Machine-learning estimates, not calculations

Within ML-estimated r²SCAN+rVV10, P-3m1 palladium ditelluride (0001) grown on P-6m2 zirconium monotelluride (10-11) is found to have a work of separation of 1.94 J/m².
Fm-3m scandium antimonide (100) grown on P4/n strontium bromide (001) was studied in ML-estimated r²SCAN+rVV10 (remark: this method failed a lab check: work of separation), where its work of separation equals 0.36 J/m².